These calculated values have been blurred a little, so none is exact.

For the energy barrier for migration along [0 0 1] of diffusion of interstitial Si in TiO₂ (P4₂/mnm, rutile, +4 charge state), approximate HSE06 hybrid DFT yields 0.63 eV.
In this work, the migration barrier for 3D diffusion for diffusion of interstitial Ca in LiTaO₃ (R3c, rhombohedral, +2 charge state) (remark: In r2SCAN the search met a form with two or more host atoms on other elements' sites, 3.2 eV under the path's top) at the approximate r2SCAN meta-GGA level is about 4.8 eV.
For V_Ge-mediated Zr_Ge diffusion in GeO₂ (P4₂/mnm, rutile, -4 charge state), the approximate HSE06 hybrid DFT energy barrier for migration along [1 1 0] is 3.04 eV.
Entry for Li migration by the interstitial mechanism in CdTe (F-43m, zinc-blende, charge +1): approximate r2SCAN meta-GGA migration barrier for 3D diffusion = 0.80 eV.
Using approximate r2SCAN meta-GGA, we find that the energy barrier for migration along [0 0 1] for Pt migration by the interstitial mechanism in GeO2 (P3121, α-quartz, charge 0) is about 0.90 eV.
For V_Al-mediated In_Al diffusion in AlAs (F4̄3m, zinc-blende, -3 charge state), the migration barrier for 3D diffusion expected from approximate r2SCAN meta-GGA is about 2.13 eV.
